Neural-network predictions for real and hypothetical materials.

With ML-HSE06, we obtain for BSi₃C₃N in P3m1, No. 156 an estimated E_gap of 2.48 eV.

Calculations on DyCoON in Pca2₁, No. 29 with ML-G0W0 with spin-orbit coupling (remark: 4f levels left out) yield an estimated E_gap of 1.68 eV.